Machine-learning estimates, not calculations

* Ti5Si3(10-10)/ZrSiSe(001): ML-predicted r²SCAN+rVV10 work of separation 2.27 J m⁻²
* Sn(100)/Zr-terminated CaZrO3(010) stack: ML-predicted r²SCAN+rVV10 (remark: this method failed a lab check: a work of adhesion's change between two substrates) work of separation 0.68 J m⁻²
* Co(0001) on Ni2B(101) (CuAl2 structure): ML-predicted r²SCAN+rVV10 (remark: this method has passed no lab check, and failed one on pairs that react) work of separation 4.15 J m⁻²
* P-6m2 MoP(10-11) on P4/mmm Sr2Nb5O9(001): ML-predicted r²SCAN+rVV10 work of separation 2.05 J m⁻²
* MoB2(10-14)/BaAgP(11-20): ML-predicted r²SCAN+rVV10 (remark: this method failed a lab check: work of separation) work of separation 2.18 J m⁻²
* Ti2AlN(0001)/DyH2(110): ML-predicted r²SCAN+rVV10 work of separation 2.16 J m⁻²
* ZrW2(100)/HfSi2(010): ML-predicted r²SCAN+rVV10 work of separation 5.25 J m⁻²
* Fd-3m LuRh2(110) on P6/mmm ZrB2(11-20): ML-predicted r²SCAN+rVV10 work of separation 4.76 J m⁻²